Using Pr0.98Se0.363Sb0.81S0.847 (No. 129)? Its ML-estimated cell parameter a is 4.103 Å.